W₃MnMgN₅ [R3m], neutral nitrogen monovacancy (V_N) / ML-r²SCAN / change in total supercell magnetisation on introducing a vacancy: 0.021 μB
Pr₃Ti₃SiPtC₆ [Pc], neutral carbon monovacancy (V_C) / ML-r²SCAN (remark: 4f moments left out) / change in total supercell magnetisation on introducing a vacancy: 0.005 μB
Zr₃PC [I4mm], neutral carbon monovacancy (V_C) / ML-r²SCAN / change in total supercell magnetisation on introducing a vacancy: 0.001 μB
CaAg₂SiSe₄ [I4̄2m], neutral selenium monovacancy (V_Se) / ML-r²SCAN / change in total supercell magnetisation on introducing a vacancy: 0.003 μB
Mo₅N₆ [P6₃/mcm], neutral nitrogen monovacancy (V_N) / ML-r²SCAN / change in total supercell magnetisation on introducing a vacancy: 0.006 μB
RuGdBa₂O₆ [P2₁/c], neutral oxygen monovacancy (V_O) / ML-r²SCAN / change in total supercell magnetisation on introducing a vacancy: 1.674 μB
Hf2V4Ga3N3 [C2/c], neutral N vacancy / ML-r²SCAN / change in total supercell magnetisation on introducing a vacancy: 0.020 μB
Cu₂TlKGeS₄ [Fmm2], neutral copper monovacancy (V_Cu) / ML-r²SCAN / change in total supercell magnetisation on introducing a vacancy: 0.005 μB
LaTlSe₂ [R3̄m], neutral selenium monovacancy (V_Se) / ML-r2SCANh / change in total supercell magnetisation on introducing a vacancy: 0.000 μB
CuGeSbS [Pca21], neutral Cu vacancy / ML-r²SCAN / change in total supercell magnetisation on introducing a vacancy: -0.001 μB
VNb₃Se₆ [P6₃22], neutral selenium monovacancy (v_Se) / ML-r2SCAN+rVV10 / change in total supercell magnetisation on introducing a vacancy: 0.015 μB
Sr2CaO3 [P-3m1], neutral O vacancy / ML-r²SCAN / change in total supercell magnetisation on introducing a vacancy: 0.003 μB